ML-HSE06 predicts that a F dopant on a Se site in barium selenide (Fm-3m, no. 225) (remark: further charges may be stable) has a trap level Et − Ev (1+/0) of 2.79 eV.
ML-DD-RSH-CAM predicts that a F dopant on an O site in indium phosphate (Cmcm, no. 63) (remark: further charges may be stable) has a trap level Et − Ev (1+/0) of 5.72 eV.